Estimated by a model fitted to DFT

## Fm-3m K2Pt(110) on P-43m Cu3VS4(100)
ML-r2SCAN+rVV10 results
work of separation: 1.08 J/m2

## Y3Ge4(001)/FePt(100) interface
ML-r2SCAN+rVV10 results
work of separation: 3.6 J/m2

## Pd13Te3(111)/CdTe(111)B interface
ML-r2SCAN+rVV10 results
remark: this method failed a lab check: work of separation
work of separation: 1.78 J/m2

## Co2FeSi(110)/ScAuSn(110) interface
ML-r2SCAN+rVV10 results
remark: this method failed a lab check: work of separation
work of separation: 2.89 J/m2

## HgF2(110)/K2Te(110) interface
ML-r2SCAN+rVV10 results
work of separation: 1.46 J/m2

## BeTe(100)/KMgH3(100) interface
ML-r2SCAN+rVV10 results
work of separation: 1.09 J/m2

## Ti3AlC2(0001)/InF3(0001) interface
ML-r2SCAN+rVV10 results
remark: this method failed a lab check: work of separation
work of separation: 5.25 J/m2

## NbAu2(10-10)/Li2PdO2(011) interface
ML-r2SCAN+rVV10 results
remark: this method failed a lab check: work of separation
work of separation: 2.99 J/m2

## fcc Co(110)/BaPbO3(121) interface
ML-r2SCAN+rVV10 results
remark: this method failed a lab check: work of separation
work of separation: 3.19 J/m2

## Cmcm YBO3(100) on Fm-3m SrSe(100)
ML-r2SCAN+rVV10 results
work of separation: 0.9 J/m2

## YP(100)/SrRuO3(010) interface
ML-r2SCAN+rVV10 results
work of separation: 3.3 J/m2

## Pt2Ge(11-21)/Ta5Si3(110) interface
ML-r2SCAN+rVV10 results
work of separation: 4.44 J/m2

## Cd(0001)/TiSi(210) interface
ML-r2SCAN+rVV10 results
remark: this method has passed no lab check, and failed one on pairs that react
work of separation: 1.39 J/m2

## P(010)/CaSO4(001) interface
ML-r2SCAN+rVV10 results
work of separation: 0.23 J/m2

## RuB2(110)/AgI(110) interface
ML-r2SCAN+rVV10 results
remark: this method failed a lab check: work of separation
work of separation: 1.01 J/m2

## InSb(100)/SrSe(100) interface
ML-r2SCAN+rVV10 results
work of separation: 0.62 J/m2

## NbSb2(10-1)/cubic C(110) interface
ML-r2SCAN+rVV10 results
remark: this method failed a lab check: work of separation
work of separation: 2.07 J/m2

## VNi3(112)/ZrPtGe(001) interface
ML-r2SCAN+rVV10 results
work of separation: 3.88 J/m2

## NiGe(011)/RuO2(101) interface
ML-r2SCAN+rVV10 results
work of separation: 1.51 J/m2

## BaO2(001)/LaCuOS(101) interface
ML-r2SCAN+rVV10 results
work of separation: 0.79 J/m2

## BaPbO3(001)/c-BN(110) interface
ML-r2SCAN+rVV10 results
work of separation: 2.41 J/m2

## Pm-3m NbRh3(111) on Pnma YFeO3(110)
ML-r2SCAN+rVV10 results
remark: this method failed a lab check: work of separation
work of separation: 2.46 J/m2

## Fm-3m Au(111) on Pm-3m Ti3AlC(100)
ML-r2SCAN+rVV10 results
work of separation: 3.15 J/m2

## Ag3Sn(100)/NdHg(111) interface
ML-r2SCAN+rVV10 results
work of separation: 1.76 J/m2

## Fm-3m Al(100) on I-42d CuInSe2(103)
ML-r2SCAN+rVV10 results
remark: this method failed a lab check: work of separation
work of separation: 1.13 J/m2

## I4/mcm Co2B(110) on Fm-3m HoTe(100)
ML-r2SCAN+rVV10 results
work of separation: 2.54 J/m2

## TbZn(100)/As2Te3(201) interface
ML-r2SCAN+rVV10 results
remark: this method failed a lab check: work of separation
work of separation: 2.75 J/m2

## Ba2ZnAs2(010)/hexagonal CdSe(10-10) interface
ML-r2SCAN+rVV10 results
work of separation: 0.83 J/m2

## Be(10-10)/MnPt(110) interface
ML-r2SCAN+rVV10 results
work of separation: 3.88 J/m2

## P6/mmm HfB2(10-11) on P-3m1 Ag2F(01-11)
ML-r2SCAN+rVV10 results
work of separation: 2.38 J/m2

## Fm-3m Li2O(111) on C2/c Nb2O5(100)
ML-r2SCAN+rVV10 results
work of separation: 0.97 J/m2

## ZrPtGe(001)/Pt2Si(101) interface
ML-r2SCAN+rVV10 results
work of separation: 3.37 J/m2